Estimates for ideal, clean interfaces

We ran estimated r2SCAN+rVV10 on Sn(100) on top of β-NaFeO2-type LiGaO2(100) (remark: this method failed a lab check: a work of adhesion's change between two substrates) and found that its work of separation is 1.2 J/m².
We ran estimated r2SCAN+rVV10 on the 1T'-MoTe2(001)/trigonal TiSe2(0001) interface and found that its work of separation is 0.4 J/m².
We ran estimated r2SCAN+rVV10 on the fcc Au(100)/tetragonal Ti4O5(001) interface and found that its work of separation is 2.1 J/m².
We ran estimated r2SCAN+rVV10 on the fcc Al(110)/monoclinic Te2O5(10-1) interface (remark: this method failed a lab check: work of separation) and found that its work of separation is 3 J/m².